Surrogate-model predictions (not calculations):

Calculations on double-layer AgTa₂S₄ with ML-r²SCAN+rVV10 (remark: this method failed a lab check) yield a work of separation W_sep of 0.405 J m-2.